Machine-learning estimates, not calculations

estimated r2SCAN+rVV10 gives MgH₂(100) deposited on SnS(100) a work of separation W_sep of 0.2 J/m^2. estimated r2SCAN+rVV10 gives Ti₂AlC(0001) deposited on LaZn(110) a work of separation W_sep of 2.8 J/m^2. estimated r2SCAN+rVV10 gives Rh(110) deposited on Tm₂O₂S(011̄1) (remark: this method failed a lab check: work of separation) a work of separation W_sep of 2 J/m^2. estimated r2SCAN+rVV10 predicts that CrB₄(101) deposited on WO₃(001) (remark: this method failed a lab check: work of separation) has a work of separation W_sep of 1.5 J/m^2. estimated r2SCAN+rVV10 gives Zr₅Al₃C(0001) deposited on AlAs(111)B (remark: this method failed a lab check: work of separation) a work of separation W_sep of 2.7 J/m^2. estimated r2SCAN+rVV10 gives Fm-3m ZrB12(100) on Cmcm ScGe(111) a work of separation W_sep of 2.7 J/m^2. estimated r2SCAN+rVV10 gives LaMg₂(100) deposited on TiW(100) [bcc (100)] a work of separation W_sep of 2.5 J/m^2. estimated r2SCAN+rVV10 predicts that P4/mmm TiAlN2(001) [rock salt (100)] on Fm-3m Rb2TeCl6(111) (remark: this method failed a lab check: work of separation) has a work of separation W_sep of 1.3 J/m^2. estimated r2SCAN+rVV10 predicts that Zr(0001) deposited on PdCu₃(111) has a work of separation W_sep of 4 J/m^2. estimated r2SCAN+rVV10 predicts that a Ca(001) coating on C40-type TaSi₂(101̄1) (remark: this method has passed no lab check, and failed one on pairs that react) has a work of separation W_sep of 2.1 J/m^2. estimated r2SCAN+rVV10 predicts that P4/mmm CuAu(110) on I4/mmm HfH2(101) has a work of separation W_sep of 2.5 J/m^2. estimated r2SCAN+rVV10 predicts that Cu₃AsS₄(110) deposited on Cu₃PSe₄(110) has a work of separation W_sep of 0.6 J/m^2. estimated r2SCAN+rVV10 predicts that TiAl₃(101) deposited on Ni₃N(112̄1) has a work of separation W_sep of 4 J/m^2. estimated r2SCAN+rVV10 gives a Bi(0001) coating on rutile-type IrO₂(101) (remark: this method has passed no lab check, and failed one on pairs that react) a work of separation W_sep of 1.1 J/m^2. estimated r2SCAN+rVV10 gives Pb(001) on TiO2(001) (brookite structure) (remark: this method failed a lab check: a work of adhesion's change between two substrates) a work of separation W_sep of 0.4 J/m^2. estimated r2SCAN+rVV10 predicts that Cr₂AlC(0001) deposited on GaPO₄(0001) (remark: this method failed a lab check: work of separation) has a work of separation W_sep of 2.4 J/m^2. estimated r2SCAN+rVV10 gives CuCl(100) deposited on NdSF(001) a work of separation W_sep of 0.9 J/m^2. estimated r2SCAN+rVV10 predicts that Pt₂Si₃(0001) deposited on LaSn₃(111) has a work of separation W_sep of 2.1 J/m^2. estimated r2SCAN+rVV10 predicts that Rb₂TeCl₆(100) deposited on WO₃(001) has a work of separation W_sep of 0.2 J/m^2. estimated r2SCAN+rVV10 gives a Cd(0001) coating on C40-type TaSi₂(0001) (remark: this method has passed no lab check, and failed one on pairs that react) a work of separation W_sep of 1.9 J/m^2. estimated r2SCAN+rVV10 gives Pd₂B(010) deposited on CsPbF₃(100) (remark: this method failed a lab check: work of separation) a work of separation W_sep of 0.8 J/m^2. estimated r2SCAN+rVV10 gives MoB₂(011̄2) deposited on Ti₂O(011̄1) a work of separation W_sep of 4.1 J/m^2. estimated r2SCAN+rVV10 predicts that Ti₃B₄(001) deposited on Nb₂B₃(010) has a work of separation W_sep of 6.1 J/m^2. estimated r2SCAN+rVV10 predicts that Zr₃Al₃C₅(0001) deposited on Pb(110) has a work of separation W_sep of 1.5 J/m^2. estimated r2SCAN+rVV10 predicts that CaTi₂O₄(010) deposited on Ni₃C(011̄2) has a work of separation W_sep of 2.6 J/m^2. estimated r2SCAN+rVV10 predicts that NdCd(110) deposited on BaSiO₃(001) (remark: this method failed a lab check: work of separation) has a work of separation W_sep of 0.9 J/m^2. estimated r2SCAN+rVV10 predicts that La₂Hf₂O₇(110) deposited on MgF₂(100) has a work of separation W_sep of 0.7 J/m^2. estimated r2SCAN+rVV10 predicts that Cr₃C₂(100) deposited on body-centered cubic W(100) has a work of separation W_sep of 5.4 J/m^2. estimated r2SCAN+rVV10 gives CuS(0001) deposited on Ta₅Ge₃(110) a work of separation W_sep of 3.4 J/m^2. estimated r2SCAN+rVV10 gives I4/mcm Fe2B(101) on Pm-3m Ti3InN(100) a work of separation W_sep of 4 J/m^2. estimated r2SCAN+rVV10 gives PdTe(0001) deposited on GaAs(111)A (remark: this method failed a lab check: work of separation) a work of separation W_sep of 1.6 J/m^2. estimated r2SCAN+rVV10 predicts that a Ni(001) coating on spinel-type MgAl₂O₄(001) (remark: this method failed a lab check: a work of adhesion's change between two substrates) has a work of separation W_sep of 1.2 J/m^2.